Surrogate-model predictions

{"formula": "HfZrO4", "sg": "Pc", "case": "Cr migration by the interstitial mechanism, ordered ferroelectric, charge +2", "xc": "ML-estimated r2SCAN", "diffusion barrier [eV]": 2.53}
{"formula": "SnO2", "sg": "P42/mnm", "case": "iron migration by the vacancy mechanism, rutile, on Sn's site, paired with a vacancy of Sn, charge 0", "xc": "ML-r2SCAN", "migration enthalpy [eV]": 3.22}
{"formula": "GeO2", "sg": "P3121", "case": "interstitial Fe atom with charge +1, α-quartz", "xc": "surrogate HSE06", "hopping barrier for long-range diffusion [eV]": 0.22}
{"formula": "YOF", "case": "N_int [+3], rhombohedral", "xc": "ML-estimated r2SCAN", "migration energy [eV]": 1.22}
{"formula": "diamond", "case": "+4 state of Zr in interstitial configuration", "xc": "ML-predicted r2SCAN", "kinetic barrier to long-range diffusion [eV]": 2.54}
{"formula": "BeO", "sg": "P63mc", "case": "migration of interstitial titanium, wurtzite, charge +4", "xc": "ML-predicted r2SCAN", "rate-limiting migration barrier [eV]": 2.48}
{"formula": "tetragonal ZrO2", "case": "S_O bound to a nearest-neighbour O vacancy [0]", "xc": "surrogate r2SCAN", "migration energy [eV]": 2.63}
{"formula": "CdTe", "sg": "F-43m", "case": "interstitially diffusing Pt in charge state +1, zinc-blende", "xc": "ML-HSE06", "activation energy for migration [eV]": 0.5}
{"formula": "SiC", "case": "-2 state of Si-site Ru with an adjacent Si vacancy, 3C", "xc": "ML-r2SCAN", "activation energy for migration [eV]": 4.12}
{"formula": "Si", "sg": "Fd-3m", "case": "+1 state of W_int, diamond-cubic", "xc": "estimated r2SCAN", "activation energy for migration [eV]": 1.76}
{"formula": "polar orthorhombic HfO2", "case": "interstitial Ti atom, q = +1", "xc": "ML-estimated r2SCAN", "long-range migration barrier [eV]": 2.74}
{"formula": "ZnSe", "sg": "F-43m", "case": "vacancy-assisted Ta on Zn sites (with V_Zn) in charge state -2, zinc-blende", "xc": "surrogate r2SCAN", "hopping barrier for long-range diffusion [eV]": 1.63}
{"formula": "Si3N4", "sg": "P63/m", "case": "mobile interstitial Pd in charge state +2, β-phase", "xc": "ML-predicted r2SCAN", "migration barrier [eV]": 0.39}
{"formula": "Y2O3", "sg": "Ia-3", "case": "interstitial Ti atom with charge +3, bixbyite", "xc": "surrogate r2SCAN", "migration enthalpy [eV]": 1.99}
{"formula": "AlN", "sg": "P63mc", "case": "interstitially diffusing Ni in charge state +1, wurtzite", "xc": "estimated r2SCAN", "migration energy [eV]": 1.08}
{"formula": "orthorhombic YF3", "case": "+2 state of Nb_i", "xc": "ML-estimated r2SCAN", "diffusion barrier [eV]": 1.74}
{"formula": "BN", "sg": "F-43m", "case": "interstitial Co diffusion, zinc-blende, charge +2", "xc": "ML-predicted r2SCAN", "diffusion barrier [eV]": 1.68}
{"formula": "GaN", "sg": "P63mc", "case": "Fe migration by the interstitial mechanism, wurtzite, charge +3", "xc": "ML-HSE06", "migration barrier [eV]": 1.58}
{"formula": "TiO2", "sg": "I41/amd", "case": "vacancy-mediated Ta_Ti (V_Ti partner) in charge state -3, anatase", "xc": "ML-predicted r2SCAN", "migration barrier [eV]": 2.81}
{"formula": "Y3Al5O12", "sg": "Ia-3d", "case": "migration of interstitial Fe, garnet, charge +2", "xc": "estimated r2SCAN", "kinetic barrier to long-range diffusion [eV]": 0.77}
{"formula": "MgO", "case": "Cl_O-V_O pair with charge +3, rock-salt", "xc": "surrogate HSE06", "migration enthalpy [eV]": 2.23}
{"formula": "Ge", "sg": "Fd-3m", "case": "-2 state of Pd substituting Ge and migrating via a Ge vacancy, diamond-cubic", "xc": "estimated HSE06", "migration barrier [eV]": 1.08}
{"formula": "Ga2O3", "sg": "C2/m", "case": "interstitial Si diffusion, β-phase, charge +2", "xc": "estimated r2SCAN", "long-range migration barrier [eV]": 1.07}
{"formula": "cuprite Cu2O", "case": "Sb interstitial in charge state +1", "xc": "estimated r2SCAN", "migration barrier [eV]": 0.6}
{"formula": "Al2O3", "sg": "C2/m", "case": "Al-site Re with an adjacent Al vacancy with charge -3, θ-phase", "xc": "ML-estimated r2SCAN", "hopping barrier for long-range diffusion [eV]": 2.86}
{"formula": "Ag", "sg": "Fm-3m", "case": "N_Ag + V_Ag complex, fcc", "xc": "ML-estimated r2SCAN", "long-range migration barrier [eV]": 0.61}
{"formula": "orthorhombic NiSi", "case": "Al_Si–V_Si complex", "xc": "ML-estimated r2SCAN", "migration enthalpy [eV]": 1.7}
{"formula": "SiGe", "case": "Zn atom at an interstitial site carrying total charge +1, ordered zinc-blende", "xc": "surrogate HSE06", "energy barrier for diffusion (excluding formation) [eV]": 0.52}
{"formula": "tetragonal SrTiO3", "case": "Y in interstitial configuration with charge +3", "xc": "surrogate r2SCAN", "migration barrier [eV]": 1.71}
{"formula": "rhombohedral LiTaO3", "case": "+5 state of the interstitial Sb atom", "xc": "ML-predicted HSE06", "activation energy for migration [eV]": 3.62}
{"formula": "ZnS", "case": "+2 state of interstitial Cu, zinc-blende", "xc": "ML-predicted HSE06", "migration barrier [eV]": 0.53}
{"formula": "BAs", "case": "Mn interstitial carrying total charge 0, zinc-blende", "xc": "estimated r2SCAN", "migration barrier [eV]": 1.91}